Estimated by a model fitted to DFT

[ML-HSE06] zinc-blende GaP, N_P-Se_P pair: fixed-charge binding energy (q = +1) = 0.04 eV
[ML-predicted r2SCAN] SiO2 (space group P3221), interstitial gallium diffusion, α-quartz, charge -1: kinetic barrier to long-range diffusion = 0.69 eV
[ML-estimated r2SCAN] CoSi2, Li_Co bound to a nearest-neighbour Co vacancy, fluorite-type: kinetic barrier to long-range diffusion = 2.7 eV
[ML-estimated HSE06] cubic BAs (space group F-43m), Re occupying one B site as a nearest neighbour of interstitial Cr (remark: shallow levels aren't counted): +2/+1 transition level relative to the CBM (downward) = 1.2 eV
[ML-HSE06] rhombohedral perovskite LaAlO3, nearest-neighbor pair of a N_i interstitial and Zn at an Al site: defect-pair binding energy for Zn_Al(-1) + N_i(-1) → Zn_Al–N_i(-2) = -0.03 eV
[ML-predicted HSE06] zinc-blende SiGe (space group F-43m), nearest-neighbor pair of N on the Ge site and a Ga_Ge substitution, an ordered alloy (remark: shallow levels aren't counted): depth of the -1/-2 level below the CBM = 0.07 eV
[estimated HSE06] monoclinic HfO2, single Si atom replacing O as a nearest neighbour of substitutional Zr on the Hf site (remark: shallow levels aren't counted): energy of the -1/-2 transition above the valence band top = 3.42 eV
[surrogate HSE06] zinc-blende InP, one Mg atom in place of a host In atom directly beside an interstitial Fe atom: complex binding energy for total charge +1 = 0.92 eV
[surrogate HSE06] monoclinic ZrO2, Te at a site normally held by O and one Ge atom in place of a host Zr atom on neighbouring sites (remark: shallow levels aren't counted): (+8/+6) level measured from the valence band maximum = 0.1 eV
[ML-estimated HSE06] zinc-blende ZnS (space group F-43m), substitutional carbon impurity at the sulfur site paired with the vanadium interstitial: complex binding energy (C_S× + vanadium_i•• → (C_S–vanadium_i)••, isolated defects minus complex) = 1.18 eV
[ML-predicted HSE06] C (space group Fd-3m), Sb at a C site next to a C vacancy: neutral complex dissociation energy = 12.13 eV
[estimated HSE06] bulk 2H-WSe2, nearest-neighbor pair of a Na atom at an interstitial site and interstitial N (remark: shallow levels aren't counted): transition level for +2/+1 relative to the VBM = 0.26 eV
[ML-predicted HSE06] hafnon, HfSiO4, Al at a site normally held by Si paired with one Si atom in an interstitial position at nearest-neighbour distance: binding energy for Al_Si(-1) + Si_i(+4) → Al_Si–Si_i(+3) = 2.52 eV
[ML-HSE06] sinoite (Si2N2O), O occupying one N site adjacent to an interstitial Co atom: defect-pair binding energy for O_N(-1) + Co_i(+1) → O_N–Co_i(0) = 2.29 eV
[ML-HSE06] bixbyite In2O3 (space group Ia-3), nearest-neighbor pair of interstitial O and Sc substituting for In: neutral binding energy = 0.56 eV
[ML-predicted HSE06] zinc-blende GaSb (space group F-43m), Al in place of one Ga atom paired with C on the Ga site: binding energy of the pair in charge state +1 = 0.07 eV